Learned estimates of DFT results for known or invented materials

formula & symmetry & case & functional & remark & result \\
\hline
La14Mg9Ga9Co4Ge3 & P-4m2 & - & ML-r2SCAN & - & optical dielectric constant (imaginary part, 633 nm) 22.3 \\
SrLa2PtO5 & P4/mbm, No. 127 & hydrogen interstitial (H_i), Δμ at the growth limit of lowest defect ΔH_f & ML-r2SCAN with HSE06 band edges & further charges may be stable & E_f(q = -1, E_F = E_VBM) 4.61 eV \\